compound, theory, remark, result
amorphous Zr61Al22Li17 oxide, ML-r2SCAN+rVV10, a learned potential made the glass, gravimetric density 4.69 g cm⁻³
amorphous Al63Cr37 oxynitride with 11% N, ML-r2SCAN+rVV10, a learned potential made the glass, modulus of elasticity in tension 135 GPa
NbPd3 on N-terminated diamond(001), ML-r2SCAN meta-GGA, -, interfacial energy 3.48 J/m^2
amorphous As89Mg11 oxide, ML-r2SCAN meta-GGA, a learned potential made the glass, static k value 8.5